Properties predicted by machine learning for possibly hypothetical materials:

ML-r2SCAN+rVV10 run on Cs₆Na₃BeH₁₁ (cesium sodium beryllium hydride) (space group P4/m, No. 83) finished: electron band mass = 0.63 m0
ML-r2SCAN meta-GGA run on amorphous HfSiO₄–crystalline Sc₃Zr interface (remark: a learned potential made the glass) finished: rigid work of separation = 3.80 J/m²
ML-r2SCAN with hybrid band edges run on GaN/amorphous Al₀.₆Sn₀.₄O₁.₂₄N₀.₃₁ interface (remark: a learned potential made the glass; this method failed a lab check) finished: CBO (insulator relative to the semiconductor) = 0.04 eV
ML-r2SCAN meta-GGA run on amorphous ZrO₂–crystalline Hf₃TiC₄ interface, with 7 interfacial O atoms per nm² (remark: a learned potential made the glass; this method failed a lab check) finished: gate electrode EWF = 3.65 eV
ML-r2SCAN+rVV10 run on ordered In₀.₈Al₀.₂As(112̄0) slab (space group R3m, No. 160) finished: IP = 5.20 eV
ML-r2SCAN meta-GGA run on Ta₂Pt₉Cu intermetallic (space group P4/mmm, No. 123) finished: heat of formation = -0.60 eV/atom
ML-DD-RSH-CAM run on Cu3 Nb1 S2 Se2 (space group Cmm2, No. 35), nitrogen atom occupying a sulfur lattice site (NS) (remark: further charges may be stable) finished: ε(0/-) − E_v = 1.19 eV
ML-r2SCAN+rVV10 with HSE06 band edges run on Nb(110) on ZnTiO3(0001) (ilmenite structure) finished: Schottky barrier to the conduction band = 0.80 eV
ML-r2SCAN meta-GGA run on Zr₂U₂InBi intermetallic (space group I4̄2d, No. 122) finished: modulus of elasticity in shear = 38.4 GPa
ML-HSE06 hybrid DFT run on Hf7 O32 Si1 Zr8 (space group I4̄2m, No. 121) finished: predicted bandgap energy = 5.84 eV
ML-HSE06 hybrid DFT run on Ge1 S3 (space group P2₁2₁2₁, No. 19) finished: predicted bandgap energy = 3.02 eV
ML-r2SCAN+rVV10 run on Br1 Cd2 I1 O4 Sb2 (space group Pm, No. 6) (remark: without LO-TO splitting) finished: highest-frequency Γ mode without LO–TO splitting = 660 cm-1